Surrogate-model predictions

Compound	Method	Remark	Work of separation W$_{sep}$ [J/m^2]
I4mm BaSrTi2O6(110) [perovskite (100)] on I-4 Cu2ZnSnSe4(001)	ML-predicted r2SCAN+rVV10	-	1.12
I41md TaP(001) on Fm-3m Ni(110)	ML-predicted r2SCAN+rVV10	-	4.87
Fm-3m Au(110) on P42/nmc ZrO2(100)	ML-predicted r2SCAN+rVV10	this method failed a lab check: work of separation	1.01
Fm-3m Ac(110) on Fd-3m Si(111)	ML-predicted r2SCAN+rVV10	this method failed a lab check: work of separation	2.49
film of P4/nmm lanthanum fluorosulfide (101) on I$\bar{4}$2d cadmium tin phosphide (110)	ML-predicted r2SCAN+rVV10	-	0.87
Fm-3m Yb(111) on Pm-3m YPt3(111)	ML-predicted r2SCAN+rVV10	-	3.08
beryllium(0001)/Sr-terminated strontium molybdate(IV) (001) interface	ML-predicted r2SCAN+rVV10	this method has passed no lab check, and failed one on pairs that react	1.33
film of P6$_3$/mmc rhodium monotelluride (10$\bar{1}$1) on Pnma palladium monosilicide (111)	ML-predicted r2SCAN+rVV10	-	2.73
film of Pa$\bar{3}$ copper disulfide (100) on I$\bar{4}$ Cu$_2$ZnGeTe$_4$(001)	ML-predicted r2SCAN+rVV10	this method failed a lab check: work of separation	0.67
film of Fm$\bar{3}$m platinum(110) on I4/m digallium pentatelluride (121)	ML-predicted r2SCAN+rVV10	this method failed a lab check: work of separation	2.65
film of P$\bar{3}$m1 silver subfluoride (10$\bar{1}$0) on P6$_3$/mmc hafnium(0001)	ML-predicted r2SCAN+rVV10	-	4.29
film of R$\bar{3}$m bismuth telluride (0001) on F$\bar{4}$3m beryllium telluride (111)A	ML-predicted r2SCAN+rVV10	-	0.66